Formula, Symmetry, Theory, Predicted band gap E_g [eV]
AgAu3FeSe4, P-6m2, ML-r²SCAN+rVV10, 0.00
AlZr4N4, Pmmm, ML-r²SCAN+rVV10, 0.00